Output of a DFT surrogate for real and hypothetical materials (not calculations)

When Cd3Zn3Mg2S8 in P1 is calculated with ML-DFT-r2SCAN, the isotropic average of the lattice thermal conductivity tensor at 300 K without isotopic disorder (phonon Boltzmann equation, r2SCAN meta-GGA) is 8 W m-1 K-1.